Crystal, Symmetry, Functional, Remark, Predicted bandgap [eV]
Rb2U2NbSbO12, R-3m, ML-HSE, -, 3.74
hexagonal Nb3DyO6, P6322, ML-HSE, 4f levels left out, 2.15
trigonal PtRuCaO6, P-31m, ML-HSE, -, 0.14
trigonal CrGaO3, P-31m, ML-HSE, -, 4.64
rhombohedral CuSr2O2Cl, R-3m, ML-HSE, -, 4.18
K6CdO4, P63mc, ML-DD-RSH-CAM with spin-orbit coupling, -, 4.78
HoSr2NbO6, P21, ML-HSE, 4f levels left out, 4.95
monoclinic GaCsGeSe4, P2, ML-GW (G0W0 from r²SCAN), -, 3.55
orthorhombic Zn5K6Te2Se6, Pca21, ML-HSE, -, 2.39
Mn4InCo3F18, Immm, ML-HSE, -, 3.61
monoclinic C4H8N6, P21/c, ML-HSE, -, 4.54
orthorhombic Ba3B2N4, P212121, ML-G0W0 with spin-orbit coupling, -, 4.08
monoclinic Ir4NiBa15O24, P2, ML-HSE, -, 1.20
triclinic BaSrLa2H2PtO8, P-1, ML-HSE, -, 3.91
CsPO3, Pbcm, ML-HSE, -, 6.85
C18H26K2N2O4S4, P-1, ML-HSE, -, 3.54
K18Ca3Ti6Ga4O30, R3, ML-HSE, -, 4.84
CoBr2Cl, Amm2, ML-HSE, -, 1.48
CeO(SeO4), C2/c, ML-HSE, -, 3.66
trigonal La9Ca3H11BrO3, P3m1, ML-HSE, -, 0.00
cubic Tl3Al7MgO16, Ia-3d, ML-HSE, -, 3.03
hexagonal RbSiAsTe, P63mc, ML-HSE, -, 1.53
hexagonal Mg4MoC3, P63/mmc, ML-HSE, -, 0.00
cubic TiCs2F6, Fm-3m, ML-HSE, -, 7.35